Predictions of a model fitted to DFT for possibly hypothetical materials (not first-principles results).

- Sr0.5Pb0.5SnO3/AgTaO3 (substrate: KTaO3(001)): an ML model of a dielectric-dependent hybrid + spin-orbit coupling (remark: this method failed a lab check) conduction band offset ΔEc (positive if lower in Sr0.5Pb0.5SnO3) -0.18 eV
- Na3C7H2 (P321), Va_H (q = 0) center, H-rich: ML-DFT-r2SCAN defect formation energy 1.19 eV
- Ag2Mn2Si2O7 (R3), neutral O vacancy, O-rich: ML-r2SCAN+U defect formation energy 4.44 eV
- CuGaTe2(001) (I-42d), from the bulk band edges: ML-r2SCAN+rVV10 valence band maximum below the vacuum level 4.63 eV
- AgBaDyTe3 (Cmcm), Ag vacancy migration, ion charge: 1, path: the easiest: ML-HSE06 on a learned potential's paths migration energy barrier 1.41 eV
- C12H15Cl3 (P-1), (11-1) surface: ML-r2SCAN+rVV10 valence band maximum below the vacuum level 5.96 eV
- PS2ScSe2 (P-1), S_Se center: ML-r2SCAN with HSE06 band edges (remark: further charges may be stable) donor level (0/+) above Ev 0.18 eV
- SrSnO3/K0.5Na0.5TaO3 (substrate: NdGaO3(001)): an ML model of a dielectric-dependent hybrid + spin-orbit coupling (remark: this method failed a lab check) valence band offset ΔEv (positive if lower in K0.5Na0.5TaO3) -0.37 eV
- Zr3Sn2C2 (P-3m1), (10-13) surface: ML-DFT-r2SCAN workfunction 3.85 eV
- LaSe2 (P21/c), F_Se center, in the growth that favours it most: ML-r2SCAN+rVV10 with HSE06 band edges (remark: further charges may be stable) formation energy with the Fermi level at midgap 1.22 eV
- Ba2H6Ir(111) (Fm-3m): ML-DFT-r2SCAN F adsorption energy (r2SCAN) -2.26 eV
- CuNi4S8 (R-3m): ML-DFT-r2SCAN shear modulus μ 39.1 GPa
- bcc Cr, single ruthenium impurity atom: ML-DFT-r2SCAN dissolution energy from the elemental solute 0.41 eV
- Na2SrU2O7 (I4/mmm), (103) surface, from the bulk band edges: ML-DFT-HSE06 valence band maximum below the vacuum level 4.99 eV
- C11H15ClN2Te2 (P21/m): ML-r2SCAN+rVV10 estimated band gap 2.11 eV
- AlGaAs2(110)–PdGa5 interface: ML-r2SCAN with HSE06 band edges (remark: this method failed a lab check) n-SBH 1.06 eV